Estimates, from a fitted model

Columns: ML-estimated Debye temperature θ_D [K]; ML-estimated volume per atom [Å³/atom]
K0.893Cs0.057Ni1.86Se2: 200 20.9
GdZn3As3: 280 21.2
Ga2FeCu: 350 13.22
Sn6Br3NOF: 170 24.9
TbDy2Ga6Sb2Pd: 270 20.9
SmC2Au: 290 15.82
NiAsSe2: 250 19.41
Pt3Si2: 280 14.87
NdIn0.41Ga0.59: 230 27.2
BaRu2: 160 21.2
Pb0.82Sn0.2Se0.8Te0.18: 180 29.4
MnCo4Ge3: 380 12.30
La6MnBi8Pt9: 170 24.1
NiCrGe: 360 12.80
Na0.2Ca0.8Mn3Ru4O12: 510 10.59
NbClTi [Im-3m, No. 229]: 320 18.51
V0.2Sc0.8Au3: 200 17.30
Lu2Ge8As: 300 19.51
Sr2Zn2CoAs2O2: 250 17.32
Sc0.2Zr0.8: 280 23.4
Nd3AlSnCdSe8: 220 25.6
Fe(AlS2)2: 370 19.05
Ti3Al0.27Ga0.73: 440 16.62
LaNi2GeAs: 330 17.08